ML-r²SCAN+rVV10 with HSE06 band edges gives P4mm PbTiO3(100) on Pm-3m BaSnO3(100) a VBM of PbTiO3 relative to BaSnO3 of 1.2 eV.